Surrogate-model predictions

* tetragonal ZrAl3(101) on cubic SrTl(110): estimated r2SCAN+rVV10 work of separation 1.79 J/m²
* Li2SiO3(100)–Sc(0001) interface: estimated r2SCAN+rVV10 (remark: this method failed a lab check: a work of adhesion's change between two substrates) work of separation 1.12 J/m²
* LiAlO2(100)–Ba(110) interface: estimated r2SCAN+rVV10 (remark: this method failed a lab check: a work of adhesion's change between two substrates) work of separation 0.35 J/m²
* P63/mmc ScAl3C3(0001) on P21/c SrBiO3(011): estimated r2SCAN+rVV10 work of separation 3.24 J/m²
* orthorhombic LaYO3(001) on cubic ZnGa2O4(110): estimated r2SCAN+rVV10 work of separation 2.21 J/m²
* rhombohedral NaHoS2(0001) on α-CaF2(111): estimated r2SCAN+rVV10 work of separation 0.45 J/m²
* hexagonal MoN(11-20) on cubic Ba2MgWO6(111): estimated r2SCAN+rVV10 (remark: this method failed a lab check: work of separation) work of separation 2.06 J/m²
* P42/mnm SnO2(100) on Fddd RuGa2(111): estimated r2SCAN+rVV10 work of separation 1.47 J/m²